Estimates, from a fitted model

# ML-estimated Youngs modulus [gigapascals]; ML-estimated energy of formation [eV per atom]; ML-estimated atomic volume Ω [Å³]; ML-estimated heat conductivity [W/(m K)]
Ta$_{0.97}$V$_{0.03}$C | 513 -0.73 11.0 42.9
Mn$_{7}$Fe$_{6}$ | 197 -0.03 12.1 17.4
Na0.15Li0.85CoPO4 | 117 -2.30 10.4 3.01
Ta$_{2}$SnC | 222 -0.45 15.4 30.8
Ta$_{0.72}$V$_{0.28}$C | 503 -0.68 10.6 26.5
Zr$_{2}$As$_{2}$NO$_{3}$ | 120 -2.20 15.8 4.31
HfRhSb | 179 -1.03 20 9.6
CaK$_{2}$O$_{2}$ | 64 -2.08 18.6 3.65
Mo$_{6}$CoSiN$_{4}$ | 310 -0.44 11.5 7.9
HfGeS$_{4}$ | 61 -1.09 22 2.11
La$_{6}$Nd$_{2}$Ti$_{7}$O$_{26}$ | 200 -3.63 12.5 1.38
Ir$_{0.45}$Rh$_{0.55}$ | 450 -0.01 13.9 144
YCu$_{13}$ | 134 -0.08 12.9 90
Mn$_{0.2417}$Ru$_{0.145}$Fe$_{0.58}$P$_{0.3333}$ | 219 -0.44 11.8 5.1
EuSn$_{2}$ | 63 -0.66 28 11.2
CsEuFe$_{4}$N$_{4}$ | 127 -0.53 14.8 4.93